Estimates for ideal, clean interfaces

compound; theory; remark; ideal work of separation [J/m2]
P6_3/mmc Co(10-11)/Fm-3m LiI(100) interface; surrogate r2SCAN+rVV10; this method failed a lab check: work of separation; 0.64
Pb(111) on Ta2C(01−11) (anti-CdI2 structure); surrogate r2SCAN+rVV10; this method has passed no lab check, and failed one on pairs that react; 1.84
Pm-3m SmRh(111)/P-3m1 Ba5Ta4O15(0001) interface; surrogate r2SCAN+rVV10; this method failed a lab check: work of separation; 1.67
Im-3m Li(110)/Pbcn FeAl3Si2(110) interface; surrogate r2SCAN+rVV10; -; 1.79
Fd-3m ZrW2(110)/C2/c SrGa4O7(001) interface; surrogate r2SCAN+rVV10; this method failed a lab check: work of separation; 2.71
P6_3/mmc Sr(10-10)/P6_3/mmc Tm(0001) interface; surrogate r2SCAN+rVV10; -; 1.44
Fd-3m YIr2(110)/P4/mmm CoPt(101) interface; surrogate r2SCAN+rVV10; -; 3.58
P6/mmm TiB2(10-12)/P2_12_12_1 As2O5(100) interface; surrogate r2SCAN+rVV10; this method failed a lab check: work of separation; 5.33